{"formula": "monoclinic RbIn(SeO4)2", "sg": "#12", "xc": "ML-r2SCAN + SOC", "conduction spin splitting [meV]": 0.0}
{"formula": "tetragonal La2ORh3P4", "sg": "#115", "xc": "ML-DFT-r2SCAN", "daylight through a 10 nm film [%]": 38.8}
{"formula": "tetragonal Rh2ZnNi", "sg": "#123", "xc": "ML-DFT-r2SCAN", "hydrostatic bulk modulus [GPa]": 213}
{"formula": "monoclinic Ag2TlCrF8", "sg": "#12", "xc": "ML-r2SCAN+U shifted to the HSE06 gap", "birefringence at long wavelengths": 0.147}